Estimates for ideal, clean interfaces

estimated r²SCAN+rVV10 run on P63/mmc InSe(0001) on Ibam Ba2ZnBi2(011) finished: work of separation = 0.41 J/m²